ML estimates for known or invented materials

ML-r2SCAN run on Pd6AlPt2 in P-62m finished: predicted energy band gap = 0.00 eV